Rough figures, taken from calculations and perturbed at random

When Mg on Ga's site next to N on O's site in β-Ga2O3 is calculated with approximate HSE06, the transition level above valence band (0/-1) is 2.12 eV. We ran approximate HSE06 on Li on the Ga sublattice next to As on the N sublattice in wurtzite GaN (P63mc) (remark: As_N–Li_Ga can rearrange into a lower defect) and found that its 0/-1 level relative to the VBM is 1.12 eV. When Ga replacing a Hf atom in HfZrO4 (Pc) (an ordered alloy) is calculated with approximate HSE06 (remark: some electrons of Ga_Hf(-3) may be the host's own; the host may rearrange around Ga_Hf(-3)), the -1/-3 ionization level above the VBM is 5.73 eV. We ran approximate HSE06 on a W_Hf substitution in polar orthorhombic HfO2 (Pca21) (remark: some electrons of W_Hf(-4) may be the host's own) and found that its E(-3/-4) − E_VBM is 5.7 eV. When a complex of gallium in place of one aluminum atom and a nitrogen atom at an interstitial site in wurtzite AlN is calculated with approximate HSE06, the transition level above valence band (+2/+1) is 1.27 eV. When an extra, interstitial O atom beside F replacing a C atom in 4H-SiC is calculated with approximate HSE06 (remark: at or just beyond a band edge in HSE06), the E(0/-1) − E_VBM is 3.58 eV. We ran approximate HSE06 on a complex of substitutional La on the Zr sublattice and N on the O site in monoclinic ZrO2 and found that its transition level above valence band (+1/0) is 1.61 eV.